Surrogate-model predictions

Formula	Functional	Remark	Work of separation [J/m²]
Cd(10$\bar{1}$0) [P6$_3$/mmc]/NiSi(011) [Pnma] junction	surrogate r2SCAN+rVV10	-	1.86
YGe(001) [Cmcm]/Au(110) [Fm$\bar{3}$m] junction	surrogate r2SCAN+rVV10	-	2.83
GdSb(100) [Fm$\bar{3}$m]/ScGe$_2$(010) [Cmcm] junction	surrogate r2SCAN+rVV10	-	1.45
Pm-3m YbIn(110) on F-43m TbNiSb(110)	surrogate r2SCAN+rVV10	this method failed a lab check: work of separation	1.83
WC(10$\bar{1}$0) [P$\bar{6}$m2]/Ti$_5$Se$_4$(100) [I4/m] junction	surrogate r2SCAN+rVV10	-	1.31
Nb$_2$C(100) [Pnma]/Nb$_3$B$_4$(001) [Immm] junction	surrogate r2SCAN+rVV10	-	4.77
P-6m2 NbN(10-12) on Pa-3 RuS2(100)	surrogate r2SCAN+rVV10	this method failed a lab check: work of separation	3.2
P-62m Pd2Si(10-10) on P63/mmc Mg(10-10)	surrogate r2SCAN+rVV10	-	2.43
Li(111) [Im$\bar{3}$m]/Lu$_2$Si$_2$O$_7$(010) [C2/m] junction	surrogate r2SCAN+rVV10	this method failed a lab check: work of separation	1.51
Pnnm In4Se3(010) on F-43m GaP(100)	surrogate r2SCAN+rVV10	-	0.63
TiAl(101) on Na2O(111) (antifluorite structure)	surrogate r2SCAN+rVV10	this method failed a lab check: a work of adhesion's change between two substrates	0.5
Cd(10$\bar{1}$1) [P6$_3$/mmc]/TaO$_2$(100) [P4$_2$/mnm] junction	surrogate r2SCAN+rVV10	-	0.6